Estimated by a model fitted to DFT

surrogate HSE06 gives a single Sn atom replacing Al and interstitial O on neighbouring sites in α-Al2O3 [R-3c] a binding energy (positive if they attract) (Fermi level at mid-gap) of 0.93 eV.
ML-estimated HSE06 predicts that O replacing a Te atom next to substitutional Sc on the Cd sublattice in zinc-blende CdTe [F-43m] has a reaction energy gain for O_Te(0) + Sc_Cd(+1) → O_Te–Sc_Cd(+1) of 0.21 eV.
ML-HSE06 gives germanium substituting for tungsten paired with a potassium atom at an interstitial site in 2H-WSe2 [P63/mmc] a pair binding energy (Ge_W(0) + K_i(+1) → Ge_W–K_i(+1)) of 0.12 eV.
ML-predicted HSE06 predicts that Y on Hf's site next to interstitial O in polar orthorhombic HfO2 has a defect-pair binding energy for Y_Hf(0) + O_i(+2) → Y_Hf–O_i(+2) of 0.67 eV.
estimated HSE06 predicts that a complex of carbon replacing a tellurium atom and chlorine in place of one tellurium atom in zinc-blende ZnTe has a binding energy evaluated at the valence band's top of 0.27 eV.
ML-estimated HSE06 gives a nearest-neighbor pair of a Li atom at an interstitial site and As at a Ge site in germanium a binding energy (positive if they attract) (between neutral defects) of 0.05 eV.
ML-HSE06 predicts that the Be_Si-Na_i complex in silicon has a binding energy at E_F = the conduction band's bottom of 0.95 eV.
ML-estimated HSE06 predicts that a nearest-neighbor pair of P on the B site and Al on the B site in bulk hexagonal BN has a binding energy (positive if they attract) (Fermi level at the conduction band's bottom) of 0.27 eV.